Read every value below as a machine-learned estimate of what the stated method would give, not as a calculation or measurement. Some random noise has been added.

Surrogate HSE06 | N on O's site next to Na on Y's site in cubic Y2O3 (Ia-3) | binding energy (positive if they attract) (between neutral defects) | 0.1 eV
The predicted relaxed work of separation (impurity left on the energetically preferred surface) for Pd (001) on Y2O3 (110) with 1.1e15 atoms/cm² of Mn where the two meet (remark: this method failed a lab check: a work of adhesion's change between two substrates), using surrogate r2SCAN+rVV10, is 2.4 J m⁻².
In the surrogate r2SCAN description of Hf5Si3 on Ge (111) with a single S interstitial at the interface (remark: an idealized interface), the best-site segregation energy (interface minus semiconductor interior) is about -4.6 eV.
We report the surrogate r2SCAN work of separation after relaxation for the Ta (110)/MoSi2 (001) stack with 5.4e14 atoms/cm² of Mg between the layers (remark: not checked against measurements) as about 2.9 J m⁻².
In the case of the Hf–H complex (Hf$_{Sn}$–H$_{O}$) in rutile SnO$_{2}$, the E$_{bind}$ (neutral defects, isolated defects minus complex) from surrogate HSE06 is -0.2 eV.
Turning to the Sn (100)/SrO (110) interface with a sheet density of 5.4e14 P atoms per cm² (remark: not checked against measurements), the surrogate r2SCAN work of separation (relaxed separated slabs minus the joined interface, per unit area, with the impurity on its preferred side) amounts to 0.7 J m⁻².
If surrogate r2SCAN+rVV10 is used for a layer of Os (0001) on a substrate of ZrO2-terminated BaZrO3 (001) with N impurities at 9.5e14 cm⁻² sandwiched between them (remark: this method failed a lab check: a work of adhesion's change between two substrates), the resulting relaxed work of separation (impurity left on the energetically preferred surface) is 1.1 J m⁻².
Using surrogate r2SCAN, we find that the work of separation for Mo (110) in contact with TiO2-terminated SrTiO3 (001) across an interface containing 11.5 atoms of Mn per square nanometre (remark: not checked against measurements) is 2.33 J m⁻².
This section concerns substitutional Ga at the interface of Sn on Ge (111) (remark: an idealized interface), whose interfacial segregation energy in surrogate r2SCAN is about -0.4 eV.
Estimated pairing energy (positive = bound) for neutral defects for the Sc–Ga complex (Sc_i–Ga_Ge) in zincblende Si0.5Ge0.5 (an ordered alloy) (surrogate HSE06): 1.8 eV.
Applied to a nearest-neighbor F_{Ge}–Zr_{i} pair in α-germanium, surrogate HSE06 gives the binding energy (positive if they attract) (between neutral defects) as 2.5 eV.
With surrogate HSE06, the cluster binding energy (isolated neutral vacancy and dopants minus the neutral cluster) for a vacant site bordered by one Ge and three Sb in substitutional positions in Si is about 5.2 eV.
Evaluating the relaxed work of adhesion for the Pb (111)/NaCl (110) stack with 6.4e14 C atoms per square centimetre between the layers (remark: this method failed a lab check: a work of adhesion's change between two substrates) with surrogate r2SCAN+rVV10 gives 0.3 J m⁻².
Modelling the a-La0.8Si0.2O1.6/Si (001) interface with an extra S atom between lattice sites (remark: an idealized interface; a learned potential made the glass) with surrogate r2SCAN, one finds that the segregation energy (energy change on moving the dopant from inside the semiconductor to its most stable interface site) is -4.03 eV.
